Machine-learning estimates, not calculations

ML-r²SCAN+rVV10 run on WSi2 (101)/Tc (10-10) finished: work of interfacial separation = 4.93 J/m²